Crystal & Theory & Remark & Work of separation W_sep [J/m^2] \\
\hline
monoclinic La₂SiO₅(101̄)/monoclinic ScNbO₄(110) interface, lattice match 4 & ML-r²SCAN+rVV10 & this method failed a lab check & 1.31 \\
orthorhombic SiSe₂(010)/hexagonal BN(0001) interface & ML-r²SCAN+rVV10 & this method failed a lab check & 0.24 \\
trigonal SrMg₂Bi₂(0001)/tetragonal TeO₂(101) interface & ML-r²SCAN+rVV10 & this method failed a lab check & 1.12 \\
Fd-3m HfW2(110) on Pbcn Mo2C(010) & ML-r²SCAN+rVV10 & this method failed a lab check & 5.56 \\
cubic ScNi₂(111)/tetragonal TaP(001) interface & ML-r²SCAN+rVV10 & this method failed a lab check & 4.76 \\
cubic SiGe(110)/cubic HfO₂(110) interface, lattice match 2 & ML-r²SCAN+rVV10 & this method failed a lab check & 1.57 \\
Cmcm ZrTe5(021) on Fm-3m KCl(100) & ML-r²SCAN+rVV10 & this method failed a lab check & 0.16 \\
F-43m ScNiSb(110) on I4/mmm In(101) & ML-r²SCAN+rVV10 & this method failed a lab check & 1.68 \\
cubic Ag₃PO₄(100)/tetragonal SnO₂(110) interface, lattice match 4 & ML-r²SCAN+rVV10 & this method failed a lab check & 1.45 \\
cubic GaSb(100)/rhombohedral PdCoO₂(011̄2) interface & ML-r²SCAN+rVV10 & this method failed a lab check & 1.39 \\
tetragonal NbP(103)/cubic TaIr₃(111) interface & ML-r²SCAN+rVV10 & this method failed a lab check & 4.07 \\
TaN(101̄1) [P6̄2m]/monoclinic Pd₅B₂(100) interface & ML-r²SCAN+rVV10 & this method failed a lab check & 2.92 \\